Estimates, from a fitted model

Table. ML-estimated energy gap [eV].
Cs2.85Cu0.15Bi2Br9, 2.28
La0.8Ce4.2F2Br9, 1.98
Ca0.76Sn0.24Se, 1.80
GdCuTe0.25S0.75O, 2.57
Cu2ZnSnS0.6Se3.4, 1.10
Li0.95Na0.05Br, 7.31
Co(BiO3)2, 0.97
Hg3DyO4Cl (P63mc), 2.46
Gd(LiS)3, 3.47
CuZnC, 1.40
Cs2AgYbBr6, 2.75
Hf2CaMgN4, 2.23
RbYbSe1.8S0.2, 1.99
Er4Ga2SbAgS11, 2.18
KYbP2Se7 (P21/c), 1.48
KNb3(BiO3)4, 3.04